Estimates for ideal, clean interfaces

ML-predicted r²SCAN+rVV10 run on film of full-Heusler Co2FeGa(111) on bcc Cr(100) finished: work per unit area to separate the interface into two free surfaces = 4.59 J m-2
ML-predicted r²SCAN+rVV10 run on film of tetragonal NbAs(001) on orthorhombic SrCaSi(001) (remark: this method failed a lab check: work of separation) finished: work per unit area to separate the interface into two free surfaces = 2.08 J m-2
ML-predicted r²SCAN+rVV10 run on film of cubic BAs(110) on trigonal CaMg2Sb2(0001) finished: work per unit area to separate the interface into two free surfaces = 0.48 J m-2
ML-predicted r²SCAN+rVV10 run on film of fluorite-type RaF2(111) on cubic ZnS(110) finished: work per unit area to separate the interface into two free surfaces = 0.8 J m-2